Q: What does ML-r2SCAN+U shifted to the HSE06 gap give for monoclinic Li7Mg14ScMn2O23 [P2]?
A: The theoretical maximum power conversion efficiency of a 0.5 μm thick solar cell from direct absorption is 0 %.

Task: estimate the ML-r2SCAN+rVV10 result for Ti-terminated CaTiO3 (010) covered by Sn (100) (remark: this method failed a lab check).
Answer: Young's contact angle 86 deg